Ac2H4Se (R-3m) / ML-r2SCAN (remark: without LO-TO splitting) / highest phonon wavenumber at q = 0 (without LO–TO splitting): 1145 cm-1
InxGa1−xAs (x = 0.3125)/Al0.3125Ga0.6875P0.6875Sb0.3125 heterojunction (substrate: In0.375Al0.625As(001)) / ML-HSE06 + spin-orbit coupling (remark: this method failed a lab check) / valence band discontinuity ΔEv (positive if higher in the first layer): -0.1 eV
Y6Th5S3N8 (P6/m) / ML-r2SCAN / electrical resistivity at 300 K: 45 uOhm cm
Tl3ThCl7 (Fdd2) / ML-r2SCAN+rVV10 / heat of formation: -1.8 eV/atom